Machine-learning estimates, not calculations

formula, space group, system, method, migration barrier [eV]
MgO, Fm-3m, "C migration by the interstitial mechanism, rock-salt, charge -2", ML-r²SCAN, 2.23
ordered zinc blende SiGe, F-43m, "Fe hopping between interstitial positions, charge state +3", surrogate HSE, 0.95
hexagonal lanthanum oxide, P-3m1, "Cd–vacancy pair moving on the La sublattice, charge state -4", estimated HSE, 1.41
3C-silicon carbide, F-43m, "vanadium hopping between interstitial positions, charge state +2", surrogate r²SCAN, 2.71
LaAlO3, R-3c, "Ta migration by the interstitial mechanism, rhombohedral, charge +3", estimated r²SCAN, 2.12
BAs, F-43m, "La migration by the interstitial mechanism, zinc-blende, charge +3", ML-r²SCAN, 2.3
BeO, P63mc, "Hf migration by the vacancy mechanism, wurtzite, on Be's site, paired with a vacancy of Be, charge 0", estimated HSE, 2.51
monoclinic hafnium oxide, P21/c, "Fe hopping between interstitial positions, charge state +2", ML-predicted HSE, 3.49
rutile tin dioxide, P42/mnm, "Ta hopping between interstitial positions, charge state +2", ML-predicted r²SCAN, 1.41
zinc blende gallium phosphide, F-43m, "Co hopping between interstitial positions, charge state 0", surrogate r²SCAN, 0.39
corundum alumina, R-3c, "Sb hopping between interstitial positions, charge state +1", surrogate HSE, 2.18
diamond-cubic germanium, Fd-3m, "Si–vacancy pair moving on the Ge sublattice, charge state -2", ML-predicted r²SCAN, 1.28
bulk 2H-tungsten disulfide, P63/mmc, "In hopping between interstitial positions, charge state +3", ML-HSE, 1.29
zircon-type ZrSiO4, I41/amd, "Sb hopping between interstitial positions, charge state +1", ML-HSE, 0.61
α-quartz silica, P3221, "N hopping between interstitial positions, charge state +3", estimated HSE, 1.38
ZnTe, F-43m, "Hf migration by the interstitial mechanism, zinc-blende, charge +2", estimated r²SCAN, 1.5
fluorite-type cobalt disilicide, Fm-3m, Mo–vacancy pair moving on the Si sublattice, surrogate r²SCAN, 2.07
rock salt titanium nitride, Fm-3m, Cu–vacancy pair moving on the N sublattice, ML-estimated r²SCAN, 3.42
zinc blende boron nitride, F-43m, "Pt hopping between interstitial positions, charge state +2", ML-predicted r²SCAN, 2.39
bulk 2H-tungsten diselenide, P63/mmc, "Ta hopping between interstitial positions, charge state +2", ML-r²SCAN, 1.63
rock salt titanium carbide, Fm-3m, He hopping between interstitial positions, ML-estimated r²SCAN, 1.21
fluorite-type nickel disilicide, Fm-3m, W–vacancy pair moving on the Si sublattice, ML-estimated r²SCAN, 2.05
garnet YAG, Ia-3d, "C–vacancy pair moving on the O sublattice, charge state 0", surrogate HSE, 1.84
wurtzite aluminum nitride, P63mc, "Fe–vacancy pair moving on the Al sublattice, charge state -4", estimated HSE, 2.28
rutile germanium dioxide, P42/mnm, "Fe hopping between interstitial positions, charge state +1", surrogate r²SCAN, 0.34
zircon-type hafnium silicate, I41/amd, "Ta hopping between interstitial positions, charge state +4", ML-predicted HSE, 0.94
zinc blende cadmium telluride, F-43m, "Mn hopping between interstitial positions, charge state +3", ML-predicted r²SCAN, 0.8
bixbyite yttrium oxide, Ia-3, "Te hopping between interstitial positions, charge state 0", ML-estimated HSE, 1.15
fcc nickel, Fm-3m, F–vacancy pair moving on the Ni sublattice, ML-r²SCAN, 0.98
LiTaO3, R3c, "Si migration by the interstitial mechanism, rhombohedral, charge 0", ML-r²SCAN, 1.09
zinc blende ZnS, F-43m, "As hopping between interstitial positions, charge state +3", surrogate r²SCAN, 1.21
InGaAs2, P-4m2, "Mn migration by the interstitial mechanism, ordered zinc-blende, charge 0", ML-HSE, 0.35